Estimates, from a fitted model

For each compound: ML-estimated formation enthalpy [eV/atom]; ML-estimated incompressibility [GPa]; ML-estimated thermal conductivity κ [W/(m K)]
H6HgAs2I2 is -0.08 12.3 1.04
Li<sub>2</sub>TeI<sub>6</sub> is -0.70 15.6 0.58
W<sub>6</sub>I<sub>2</sub>O<sub>11</sub> is -1.76 94 7.2
RbPO<sub>2</sub> is -2.19 23.8 1.74
Na2ZrTe3 is -1.10 24.2 0.85
CsSr<sub>4</sub>P<sub>3</sub>WO<sub>15</sub> is -2.96 67 1.44
Y<sub>4</sub>Ni<sub>3</sub>H<sub>6</sub>O<sub>12</sub> is -2.27 111 3.84
Cd<sub>2</sub>CN<sub>2</sub>Br<sub>2</sub> is -0.38 36.6 1.39
SnP2 is -0.13 52 15.0
CuI2 is -0.23 17.6 1.48
CuC2 is 0.50 85 13.6
InBr4 is -0.87 10.3 0.84
Cr<sub>0.97</sub>Mn<sub>0.03</sub>N<sub>0.97</sub> is -0.71 264 15.2
Cs4BaCo6S9 is -0.99 30.7 1.08
NdAgF<sub>4</sub> is -3.25 81 1.32
Ni3N2 is 0.03 202 28.5
LaW (space group Pm-3m, #221) is 0.26 78 15.2
As6Cd2 is -0.04 48.8 1.58
Ti12N29 is -0.92 217 13.0
LiH5Pb6N2O6 is -0.86 23.2 1.18
PtBr<sub>2</sub> is -0.32 18.6 3.78
CeH3Mn2O11Se2 is -1.68 57 1.69
Y<sub>7</sub>Si<sub>3</sub>B<sub>8</sub> is -0.77 119 19.8
Nb<sub>23</sub>Y<sub>6</sub> (space group Fm-3m, #225) is 0.00 129 16.7